orthorhombic Dy2ErTe3N3 (space group Fddd, #70) by ML-r²SCAN => v_l 3.85 km/s
monoclinic Ag-Zn compound Ag3Zn2 (space group C2/m, #12) by ML-r²SCAN => density of states at the Fermi level 0.245 per eV per atom
monoclinic Sr3Zr2NbN6 (strontium zirconium niobium nitride) (space group C2/m, #12) by ML-r²SCAN => lightness (L*) 57.8
rhombohedral Bi6TaO12 (bismuth tantalum oxide) (space group R-3, #148) by ML-r²SCAN => elastic stiffness C33 156 GPa
Hf3WMn4 (space group Pmmm) by ML-r²SCAN => Weiss temperature 707 K
cubic Nb-Ni-Rh-Sn compound NbNiRhSn (space group F-43m, #216) by ML-r²SCAN => α_s (opaque sample) 46.6 %
ErTmCu6Se4Br2O16 (space group Pmmn) by ML-r²SCAN and HSE06 => total intensity of the IR-active modes 13520 km/mol
tetragonal ZrNiSiP (space group P4/nmm, #129) by ML-r²SCAN+rVV10 => unsigned degree of spin polarisation at E_F 2.6 %
SrLiNi6P10 (space group R3) by ML-r²SCAN => density of states at the Fermi level 0.324 per eV per atom
monoclinic Cu2HgGeTe2S2 (space group C2, #5), Cu monovacancy, at the defect's most favorable μ limit by ML-r²SCAN+rVV10 with HSE06 band edges (remark: further charges may be stable) => formation energy (charge -1, Fermi level at VBM) 0.53 eV
rhombohedral V-Ca-In compound V4CaIn7 (space group R-3, #148) by ML-r²SCAN => imaginary dielectric function ε_2 (interband only) at 3 eV 17.9
triclinic MgTi2O2(SbO4)2 (space group P1, #1) by ML-r²SCAN+U and HSE06 => peak electromechanical coupling k² of the shear thickness mode 4.0 %
trigonal BaNbAsO6 (space group P312, #149) by ML-HSE => reflectance in the transparent region below the gap 0.095
orthorhombic BaWO3F2 (space group Pbcm, #57) by ML-r²SCAN => highest longitudinal-optic (LO) polar mode frequency 1007 cm^-1
orthorhombic Sc-Pt-Cu-In compound Sc2Pt2CuIn (space group Ibam, #72) by ML-r²SCAN => width of the photon-energy range with hyperbolic dispersion 0.000 eV
rhombohedral Ba3GeP2Pd6 (space group R3m, #160) by ML-r²SCAN+rVV10 => volume-normalized absorption cross section of a small nanosphere in water (400–700 nm) 19.9 μm²/μm³
Li2Mo12O25 (space group P1) by ML-HSE06, of the electrons alone, at long wavelengths => optical index n 2.52
monoclinic HfAg3Sb5 (hafnium silver antimonide) (space group C2/m, #12) by ML-r²SCAN => vibrational free energy at 200 K -20.3 meV atom⁻¹
monoclinic Sr4AuO (strontium gold oxide) (space group C2/c, #15) by ML-r²SCAN => Fermi-level DOS including spin-orbit effects 0.574 per eV per atom
Pd2IrGa3 (space group P63/mmc) by ML-r²SCAN => E_form (SOC) -0.54 eV per atom
rhodium(111) [Fm-3m] on a SrPd2(110) [Fd-3m] substrate by ML-r²SCAN+rVV10 => shortest distance across the interface 2.57 Å
trigonal Li2CeN2 (lithium cerium nitride) (space group P-3m1, #164) by ML-r²SCAN with spin–orbit coupling => VB spin splitting 0.00 meV
Sc12Al8IrRh3 (space group P21/m) by ML-r²SCAN => transverse contraction ratio 0.285
tetragonal Be2FeCuN (beryllium iron copper nitride) (space group P4/mmm, #123) by ML-r²SCAN => degree of spin polarisation at the Fermi energy -21 %